Surrogate-model predictions for real and hypothetical materials (not calculations):

Within ML-r2SCAN, Mn₂Nb₄C in Fd3̄m is found to have a mean phonon frequency of 240 cm-1. Within ML-r2SCAN, Sc₃PS₂ in P3̄m1 is found to have a mean phonon frequency of 231 cm-1. Within ML-r2SCAN, Be3SeS2 in Cc is found to have a mean phonon frequency of 377 cm-1. Within ML-r2SCAN+U+rVV10, zinc tetrafluoroborate (Zn(BF₄)₂) in C2/c is found to have a mean phonon frequency of 454 cm-1. selenium trioxide (SeO₃) in Pnna was studied in ML-r2SCAN, where its mean phonon frequency equals 434 cm-1. Within ML-r2SCAN+rVV10, Mg3Sc2Se6 in R3 is found to have a mean phonon frequency of 174 cm-1. Within ML-r2SCAN+rVV10, GdNaTe₂ in R3̄m is found to have a mean phonon frequency of 104 cm-1. AcScO3 in Imma was studied in ML-r2SCAN, where its mean phonon frequency equals 301 cm-1.